Estimates, from a fitted model

# ML-estimated c-axis lattice constant [Å]; ML-estimated bulk modulus [GPa]; ML-estimated volume per atom V₀ [Å³/atom]; ML-estimated melting point [K]; ML-estimated formation enthalpy [eV/atom]
tetragonal B<sub>2</sub>ClErO<sub>4</sub> (P4/mmm) | 6.46 84 12.94 1446 -2.98
hexagonal LiErFeF<sub>6</sub> (lithium erbium iron fluoride) (P6<sub>3</sub>22) | 8.84 73 12.34 1153 -3.44
tetragonal Mg<sub>4</sub>In<sub>2</sub>N (magnesium indium nitride) (I4<sub>1</sub>/amd) | 15.89 64 18.45 1048 -0.39
trigonal LiGaCuF<sub>6</sub> (lithium gallium copper fluoride) (P321) | 7.85 62 10.83 1018 -2.64
hexagonal La-Y compound LaY<sub>3</sub> (P6<sub>3</sub>/mmc) | 11.19 37.5 33.8 1455 -0.06
tetragonal YCu<sub>2</sub>Pd<sub>2</sub>C (yttrium copper palladium carbide) (I4/mmm) | 8.81 139 14.20 1347 -0.35
tetragonal SrTb<sub>2</sub>PbO<sub>5</sub> (strontium terbium lead oxide) (P4/mbm) | 7.72 113 15.44 2035 -3.06
P4/mbm La2Pt5C3 | 5.20 165 16.08 1756 -0.51
P-6 Ce2Mn3Ag9Sb7 | 5.42 64 22.1 1102 -0.31
tetragonal SmZrSb (samarium zirconium antimonide) (I4/mmm) | 16.76 78 25.6 2221 -0.96
I4/mmm Rb3LuF6 | 11.81 33.3 20.4 1259 -3.53
tetragonal Sr<sub>2</sub>CuTe<sub>0.61</sub>W<sub>0.39</sub>O<sub>6</sub> (I4/m) | 8.60 132 12.48 1782 -2.29
P4/mmm HgSbPt5 | 8.25 186 16.82 1407 -0.18
tetragonal PrScO<sub>4</sub> (praseodymium scandium oxide) (I4<sub>1</sub>/amd) | 9.40 174 12.54 2261 -3.47
hexagonal AuPPr (P6<sub>3</sub>/mmc) | 10.56 97 21.5 1716 -1.11
rhombohedral KScSi<sub>2</sub> (potassium scandium silicide) (R-3m) | 12.12 45.1 23.5 1361 -0.42
hexagonal Hf<sub>5</sub>Te<sub>3</sub> (hafnium telluride) (P6<sub>3</sub>/mcm) | 12.48 62 23.8 2260 -0.73